Properties predicted by machine learning for possibly hypothetical materials (not first-principles results)

| Crystal | Space group | System | Functional | Remark | Result |
|---|---|---|---|---|---|
| tetragonal Be<sub>2</sub>F<sub>7</sub>Na<sub>2</sub>Rb(110) slab | P-42<sub>1</sub>m | from the bulk band edges | ML-r2SCAN | - | ionization energy 8.39 eV |
| Al<sub>2</sub>Sr<sub>2</sub>O<sub>5</sub>/monolayer MoS<sub>2</sub> interface | - | - | ML-r²SCAN with hybrid band edges | a learned potential made the glass; this method failed a lab check | electron barrier 3.45 eV |
| monoclinic F<sub>6</sub>HSbSc | C2 | - | ML-r²SCAN+U | - | hole mass 5.7 m_e |
| BrZrN2 | Pna21 | Br migration by the vacancy mechanism, path: the easiest | ML-r²SCAN on a learned potential's paths | - | migration barrier 1.03 eV |
| HfO<sub>2</sub> covered by crystalline W<sub>3</sub>YN<sub>4</sub> | - | - | ML-r2SCAN | a learned potential made the glass | unrelaxed work of separation 2.06 J/m² |
| amorphous Pt70Pb30 oxide | - | - | ML-r²SCAN+rVV10 | a learned potential made the glass | Young's modulus 50.0 GPa |
| melt-quenched amorphous 58.2Na<sub>2</sub>O-36.1ZnO-5.7Ta<sub>2</sub>O<sub>5</sub> (mol%) | - | - | ML-r2SCAN | a learned potential made the glass | static dielectric constant 10.2 |
| PbTiO<sub>3</sub>/LaAlO<sub>3</sub> interface grown on BaSn<sub>0.25</sub>Ti<sub>0.75</sub>O<sub>3</sub>(001) | - | - | an ML model of a dielectric-dependent hybrid + spin-orbit coupling | this method failed a lab check | hole barrier from the first layer into the second 1.01 eV |